* ZrF4 in P21/c, S on F's site: ML-r2SCAN with HSE06 band edges (remark: further charges may be stable) transition level above valence band (+1/0) 3.77 eV
* CdGa4Sb4Se in R3m, In on Cd's site: ML-HSE06 (remark: further charges may be stable) transition level above valence band (+1/0) 0.81 eV
* spinel Y2MgSe4, promethium-on-magnesium substitution (Pm_Mg): ML-HSE06 (remark: further charges may be stable; 4f levels left out) transition level above valence band (+1/0) 2.18 eV
* Ba2SrIrO6 in C2/m, hydrogen interstitial (H_i): ML-r2SCAN with HSE06 band edges (remark: further charges may be stable) transition level above valence band (+1/0) 1.73 eV
* BiAlO4 in Cmmm, interstitial bismuth (Bi_i): ML-r2SCAN with HSE06 band edges (remark: further charges may be stable) transition level above valence band (+1/0) 1.50 eV
* MgHgSe2 in P3m1, La on Hg's site: ML-HSE06 (remark: further charges may be stable) transition level above valence band (+1/0) 1.20 eV
* KCl in Fm-3m, interstitial potassium (K_i): ML-r2SCAN+rVV10 with HSE06 band edges (remark: further charges may be stable) transition level above valence band (+1/0) 6.09 eV
* ZnB2S4O16 in P2_1/c, interstitial oxygen (O_i): ML-HSE06 (remark: further charges may be stable) transition level above valence band (+1/0) 1.57 eV